Task: estimate the ML-DFT (r2SCAN) result for the (111) facet of Co₂Fe₂₁B₆ [Fm3̄m].
Answer: adsorption energy of H by r2SCAN -0.7 eV

Q: What does ML-RPBE give for the (111) facet of CaGa₂O₄ (calcium gallate) [P2₁]?
A: The adsorption energy of N by RPBE is 2.1 eV.

Q: What does an ML model of the study of adsorption in HSE06 (starting from r2SCAN+rVV10's structures) give for the (101̄) facet of Au₃Ir₂Ga₄Pt [C2/m]?
A: The adsorption energy of CO by HSE06 is -1.7 eV.

Q: What does an ML model of the study of adsorption in HSE06+D4 (starting from r2SCAN's structures) give for the (001) facet of Mg₄Nb₆Mo₆In₂C₉ [C2/m]?
A: The adsorption energy of N by HSE06+D4 is 0.1 eV.

Task: estimate the ML-DFT (r2SCAN) result for the (100) facet of La₃₂Al₇ZnCo₈ [P2₁/m].
Answer: adsorption energy of NH3 by r2SCAN -0.9 eV

Task: estimate the ML model of the study of adsorption in HSE06 (starting from r2SCAN's structures) result for the (100) facet of NaNbO₃ (sodium niobate) [I4/m].
Answer: adsorption energy of H by HSE06 0.8 eV

Task: estimate the ML model of the study of adsorption in HSE06+D4 (starting from r2SCAN's structures) result for the (105) facet of V₅W₄ [I4/mmm].
Answer: adsorption energy of N by HSE06+D4 -3.0 eV

Q: What does ML-RPBE give for the (001) facet of Dy₂BC [C2/m]?
A: The adsorption energy of O by RPBE is -2.8 eV.

Q: What does ML-RPBE give for the (010) surface of SrMg2Ag [Cmcm]?
A: The adsorption energy of C by RPBE is 3.2 eV.

Task: estimate the ML-RPBE result for the (112) facet of LaAu₅Ge [P4/mmm].
Answer: adsorption energy of O by RPBE 0.3 eV

Q: What does ML-DFT (r2SCAN) give for the (100) facet of PtSnBi₃ [C2/m]?
A: The adsorption energy of CO by r2SCAN is -0.4 eV.

Task: estimate the ML-DFT (r2SCAN) result for the (100) surface of NbCuZn11 [C2/m].
Answer: adsorption energy of O by r2SCAN -0.6 eV